Ba₃Zn₂O₅ [P2₁/m] / ML-DFT (r2SCAN) / shear modulus: 31.1 GPa
Hf₃Al₂N [P4₁32] / ML-DFT (r2SCAN) / shear modulus: 102 GPa